Machine-learning estimates, not calculations

With surrogate HSE06 hybrid DFT, we obtain for Baᵢ diffusion in 3C-carborundum (No. 216) (+2 charge state) a migration barrier of 2.42 eV.
Calculations on a Cr–Ta defect pair (Crᵢ–Ta(Hf)) in monoclinic hafnium(IV) oxide with ML-HSE06 hybrid DFT yield a binding energy (positive if they attract) (Ta_Hf(+1) + Cr_i(+1) → Ta_Hf–Cr_i(+2)) of -0.1 eV.